## BiCu₂F₈ (I422, No. 97), pair of Cu_Bi and Bi_Cu antisite defects, charge: 0
ML-r2SCAN results
energy to exchange two nearby atoms: 1.50 eV

## Er4Rh7Sn6 (Im-3m), Sn and Rh on each other's sites, charge: 0
ML-r2SCAN results
energy to exchange two nearby atoms: 2.33 eV

## La₄Zn₇Ge₆ (C2/m, No. 12), pair of La_Zn and Zn_La antisite defects, charge: 0
ML-r2SCAN results
energy to exchange two nearby atoms: 3.20 eV

## CsKZnSn (P6/mmm), Sn and K on each other's sites, charge: 0
ML-r²SCAN+rVV10 results
energy to exchange two nearby atoms: 2.10 eV

## LaNi5 (P6/mmm), La and Ni on each other's sites, charge: 0
ML-r2SCAN results
energy to exchange two nearby atoms: 4.37 eV

## Li3NbO4 (P2/c), Li and Nb on each other's sites, charge: 0
ML-r2SCAN results
energy to exchange two nearby atoms: 1.77 eV

## RaMn₂As₂ (I4/mmm, No. 139), pair of Mn_As and As_Mn antisite defects, charge: 0
ML-r²SCAN+rVV10 results
energy to exchange two nearby atoms: 4.95 eV

## Sr₂₁Al₄₀ (P31m, No. 157), pair of Al_Sr and Sr_Al antisite defects, charge: 0
ML-r2SCAN results
energy to exchange two nearby atoms: 1.55 eV

## GaAs(P2O7)2 (Pna21), Ga and As on each other's sites, charge: 0
ML-r2SCAN results
energy to exchange two nearby atoms: 0.74 eV

## MgGa₂Si₇Ni₆ (P-3, No. 147), pair of Ni_Ga and Ga_Ni antisite defects, charge: 0
ML-r2SCAN results
energy to exchange two nearby atoms: 1.53 eV

## MoIr (P4/mmm, No. 123), pair of Ir_Mo and Mo_Ir antisite defects, charge: 0
ML-r2SCAN results
energy to exchange two nearby atoms: 1.53 eV

## YAu₂InGa (Fmm2, No. 42), pair of Y_Au and Au_Y antisite defects, charge: 0
ML-r2SCAN results
energy to exchange two nearby atoms: 2.49 eV

## Hf5CuGe3 (P63/mcm), Cu and Ge on each other's sites, charge: 0
ML-r2SCAN results
energy to exchange two nearby atoms: 1.12 eV

## Ti₅Te₄ (I4/m, No. 87), pair of Ti_Te and Te_Ti antisite defects, charge: 0
ML-r2SCAN results
energy to exchange two nearby atoms: 4.04 eV

## WRuP (P-62m, No. 189), pair of Ru_W and W_Ru antisite defects, charge: 0
ML-r2SCAN results
energy to exchange two nearby atoms: 0.51 eV

## YIr₂ (P6₃/mmc, No. 194), pair of Ir_Y and Y_Ir antisite defects, charge: 0
ML-r2SCAN results
energy to exchange two nearby atoms: 4.31 eV